Estimates, from a fitted model

Each compound, then its ML-estimated lattice contribution to the thermal conductivity [W/(m K)]
Ca<sub>5</sub>Ni<sub>6</sub>Ag<sub>2</sub>As<sub>8</sub> 2.38
CaTeSe 2.05
Sr<sub>3</sub>Ge<sub>4</sub>P<sub>6</sub> 4.09
FeAg2GeTe4 0.85
Ho4CdSi [F-43m] 2.31
LuYbSn 3.61
CsNdMgTe<sub>3</sub> 0.98
P0.75Ti0.25Nb4S8 4.22
K2Ag4O3 1.58
Cu<sub>0.0094</sub>Rb<sub>0.0006</sub>Bi<sub>2</sub>S<sub>3</sub> 1.01
Be3ZnSn4Sb2As6 7.1
CuSbSe1.81S0.19 1.33
Mg<sub>3</sub>Ge<sub>2</sub>As<sub>4</sub> 3.58
Ca<sub>0.846</sub>Nd<sub>0.094</sub>P<sub>12.08</sub>Os<sub>4</sub> 7.2
Fe<sub>2.9</sub>Ru<sub>0.1</sub>Ge 4.11
Ca<sub>10</sub>SnSe<sub>3</sub>S<sub>8</sub> 3.73
CrAs<sub>0.39</sub>Sb<sub>0.61</sub> 6.1
CaCo 5.5
Ag0.01Sb0.2Bi1.8Se3 [Pnma] 0.62
Ce<sub>0.728</sub>La<sub>0.182</sub>Fe<sub>4</sub>Sb<sub>11.97</sub> 1.44
Ta0.81CoAs0.01Sb0.99 3.07
SnInTe<sub>3</sub> 0.76
MgCu<sub>2</sub>Se<sub>2</sub> 1.36
TbFeSb 3.80
Cu<sub>2</sub>Al<sub>0.09</sub>Ge<sub>0.91</sub>Se<sub>3</sub> 2.21
CaCo<sub>1.86</sub>As<sub>1.9</sub>Ga<sub>0.1</sub> 4.42
CsCuSb 1.40
Ir<sub>0.67</sub>S<sub>1.6</sub>O<sub>0.4</sub> 16.9
MnAsSe 5.0
Cu<sub>0.01</sub>Bi<sub>1.2</sub>In<sub>0.8</sub>S<sub>3</sub> 1.06
Ti<sub>0.994</sub>Nb<sub>0.1</sub>Al<sub>0.2265</sub>Sn<sub>0.6795</sub> 5.3
Sc<sub>0.59</sub>Lu<sub>0.41</sub>AuSn 6.4